Estimates for ideal, clean interfaces

When the Pb3O4(100) (Pbam)/Gd2Ti2O7(110) (Fd-3m) interface is calculated with ML-predicted r2SCAN+rVV10, the interface separation energy is 1 J/m².